Neither calculated nor measured, every value below is a machine-learned model's estimate of what the named method would find. Some random noise has been added.

For a defect pair in Cu2O with Y substituting for Cu next to the Cr_Cu substitutional defect, the binding energy (energy released when two neutral defects form a neutral pair) expected from ML-predicted HSE06 is about 0.96 eV.
What does ML-predicted HSE06 give for the binding energy (cost of moving the two defects far apart, all species neutral) of interstitial Ta as a nearest neighbour of the V_S defect in zinc-blende ZnS? 3.1 eV.
ML-predicted HSE06 predicts the defect-pair binding energy (all species neutral, positive for attraction) for the nearest-neighbour pair of substitutional Bi on the Zr site and an empty O lattice site in ZrO2 (P21/c) to be 2.23 eV.
The ML-predicted HSE06 data give the neutral binding energy (referenced to the two isolated neutral defects, positive if pairing is favoured) for the nearest-neighbour configuration of Ba substituting for Be and one Fe atom in an interstitial position in wurtzite BeO as 0.3 eV.
For substitutional P on the Se site with Ag occupying one Mo site as its nearest neighbour in monolayer MoSe2, the association energy (energy released on pairing, with all species neutral) at the ML-predicted HSE06 level of theory is 0.59 eV.
For Zr at an interstitial site in the first coordination shell of Al occupying one Hf site in HfO2 (Pca21), the neutral-pair binding energy (positive when the pair is more stable than its separate neutral parts) at the ML-predicted HSE06 level of theory is about 6.87 eV.
Checked the ML-predicted HSE06 neutral-state binding energy for the Cr interstitial paired with Cr on the Si sublattice at nearest-neighbour distance in Si2N2O and got 5.96 eV.
We report the ML-predicted HSE06 pair binding energy for a pair of adjacent defects in zinc-blende InP comprising Nb at an interstitial site and a vacant In site (remark: all defects neutral) as 4.75 eV.
Q: What is the ML-predicted HSE06 pair binding energy (neutral charge states, negative if unbound) for tetragonal SrTiO3 containing substitutional Cl on the O site and substitutional Al on the Sr site as nearest neighbours? A: 1.1 eV.
For one Fe atom in place of a host C atom paired with Cr on a host lattice site at nearest-neighbour distance in diamond, the neutral-pair binding energy at the ML-predicted HSE06 level of theory is about 1.9 eV.
For Cl at an interstitial site as a nearest neighbour of an interstitial S atom in α-Al2O3, ML-predicted HSE06 gives the binding energy (cost of moving the two defects far apart, all species neutral) as 2.0 eV.
The predicted pair stabilization energy (energy saved by combining two neutral defects into a neutral complex) for one Li atom in an interstitial position adjacent to the Na-on-Ce substitution in fluorite CeO2, using ML-predicted HSE06, is 3.9 eV.
Applied to the 1NN complex of interstitial Co with the Se_Sb substitutional defect in GaSb, ML-predicted HSE06 gives the pair stabilization energy (energy saved by combining two neutral defects into a neutral complex) as about 0.31 eV.
The defect-defect binding energy obtained with ML-predicted HSE06 for the nearest-neighbour pair of Ga at a site normally held by Al and an interstitial Pt atom in Al2O3 (R-3c) (remark: all defects neutral) is 1.13 eV.
Our ML-predicted HSE06 estimate of the pair binding energy for the C interstitial adjacent to Sb occupying one O site in TiO2 (P42/mnm) (remark: all defects neutral) is about -0.80 eV.
According to ML-predicted HSE06, the pairing energy (isolated neutral defects minus neutral pair, positive if bound) for Pt at an interstitial site directly beside the Ti vacancy in anatase TiO2 equals 7.07 eV.
